Estimates, from a fitted model

Table. ML-estimated elastic constant C44 [GPa].
CuPd3: 80
Al4Mg3SiO11: 100
Tb2Zr2S7: 47
Co5B3: 130
V3GeC3: 150
MnCS3: 13
BiLi3Se3: 19
LuBr3: 6.6
CaIF: 13
Sr2Al2.3Au6.7: 35
FeHf: 80
Pm-3n AgNb3: 39
Cs2ZnF4: 10
Fe0.81Ni0.19: 110
TeI2: 11
Cr2.6325S0.2925Ca0.081Mg0.069Al1.9Ti3O12: 110
Mg0.99Mn0.01O2H2: 22
NiBF5: 22
Ca3In2F12: 29
AgScSe2: 20
HfN0.9016Br0.0784: 130
Ti2Sr3Br2O12: 39
Fe3.135Ni0.165Sn: 55
V0.86Cr0.14: 39